Machine-learning estimates, not calculations

cubic YPt2 (110)/hexagonal Ru (0001)
functional: estimated r2SCAN+rVV10
work of separation: 3.65 J/m²

cubic V3Sn (110)/cubic Rh (111)
functional: estimated r2SCAN+rVV10
work of separation: 6.15 J/m²

cubic CaO (100)/rhombohedral LiCoO2 (0001)
functional: estimated r2SCAN+rVV10
work of separation: 1.51 J/m²

cubic CuBr (100)/tetragonal Ba2SnO4 (001)
functional: estimated r2SCAN+rVV10
work of separation: 0.71 J/m²

Cd(0001) on PtSi(210) (MnP structure)
functional: estimated r2SCAN+rVV10
remark: this method has passed no lab check, and failed one on pairs that react
work of separation: 1.55 J/m²

trigonal Ti2O (0001)/orthorhombic V3B4 (001)
functional: estimated r2SCAN+rVV10
work of separation: 5.06 J/m²

tetragonal Zr2Si (101)/tetragonal ZrO2 (101)
functional: estimated r2SCAN+rVV10
remark: this method failed a lab check: work of separation
work of separation: 1.61 J/m²

orthorhombic Nb2B3 (111)/tetragonal MoB (001)
functional: estimated r2SCAN+rVV10
work of separation: 3.92 J/m²

cubic ErMg (100)/trigonal Ta2C (01-11)
functional: estimated r2SCAN+rVV10
work of separation: 2.85 J/m²

cubic TiW (100) [bcc (100)]/rhombohedral Zr3O (11-23)
functional: estimated r2SCAN+rVV10
work of separation: 3.97 J/m²

tetragonal IrO2 (101)/tetragonal CaO2 (001)
functional: estimated r2SCAN+rVV10
remark: this method failed a lab check: work of separation
work of separation: 0.94 J/m²

cubic Al (100)/cubic NdHg (111)
functional: estimated r2SCAN+rVV10
work of separation: 2.03 J/m²